Calculated results with some random noise added

Formula & Symmetry & Case & Theory & Remark & Result \\
\hline
o-HfO2 & Pca2_1 & aluminum–aluminum defect pair (Al_Hf–Al_Hf) & approximate HSE06 & - & E_b for E_F at the CBM (energy released on pairing) 0.07 eV \\
Ga1 N1 & - & boron–iron defect pair (B_Ga–Fe_Ga) & approximate HSE06 & - & E_b for B_Ga^{0} + Fe_Ga^{-} -> (B_Ga-Fe_Ga)^{-} (energy released on pairing) 0.09 eV \\
ordered Hf0.5Zr0.5O2 & Pc & magnesium–titanium defect pair (Mg_Hf–Ti_Hf), chemically ordered alloy & approximate HSE06 & the host may rearrange around Mg_Hf(0) & E_b for Mg_Hf^{0} + Ti_Hf^{0} -> (Mg_Hf-Ti_Hf)^{0} (energy released on pairing) 0.25 eV \\